Estimated by a model fitted to DFT

## Sc2C(0001) [P-3m1] on top of TaN(10-10) [P-6m2]
ML-estimated r2SCAN+rVV10 results
ideal work of separation: 3.9 J/m2